Estimates, from a fitted model

Columns: ML-estimated average atomic volume [Å³ per atom]; ML-estimated melting point [K]; ML-estimated thermal conductivity [W/(m K)]; ML-estimated Young modulus [GPa]
Tl₃FeBr₅ (I4/mcm, no. 140) = 31.9 648 0.456 20.0
LiV₂AgSe₄F₄ = 17.86 835 0.91 36.9
GdTeBi = 29.7 1565 11.4 80
Rb₂Co₀.₉₄Pt₀.₀₆Cl₄ (Pnma, no. 62) = 29.9 767 0.82 20.2
Cmce Gd7Rh10 = 19.15 1556 13.7 94
Sm₃LaBi₄O₁₂ = 16.08 1595 0.95 101
LaIn₃Pt₂ = 21.8 1627 23.0 113
CoH₇C₆Br₂ClO₃ = 13.35 485 1.88 18.1